- rubidium bromide (100) [Fm$\bar{3}$m] grown on arsenic telluride (001) [C2/m]: ML-r²SCAN+rVV10 (remark: this method failed a lab check) work of separation 0.20 J/m²